# Predictions of a model fitted to DFT for materials that may not exist

* Y5Ga6 [Cmmm]: ML-r2SCAN intraband plasma frequency 2.8 eV
* Zn₃RhCu₄ [Ama2]: ML-r2SCAN intraband plasma frequency 5.6 eV
* Al₂Zn₆Cu [C2/m]: ML-r2SCAN intraband plasma frequency 7.8 eV
* RhRu₂Zr₄ [R3̄m]: ML-r2SCAN intraband plasma frequency 4.3 eV
* PdTi₆Ge [Pm3̄]: ML-r2SCAN intraband plasma frequency 2.5 eV
* ordered Hf₂In₀.₅Al₀.₅P [Pm]: ML-r2SCAN intraband plasma frequency 3.0 eV
* Al₂Sc₃Hf₄La₆Si₈ [P2]: ML-r2SCAN intraband plasma frequency 1.6 eV
* Hf15Nb6Ru14Au [P4/mmm]: ML-r2SCAN intraband plasma frequency 3.5 eV